formula, symmetry, case, method, remark, result
amorphous (Ta2O5)0.78(P2O5)0.22, -, -, ML-r2SCAN+rVV10, a learned potential made the glass, E-modulus 80 GPa
Gd3Pd4Si4 (gadolinium palladium silicide), #71, (1 1 0) facet, ML-r2SCAN, -, surface energy 1.45 J/m2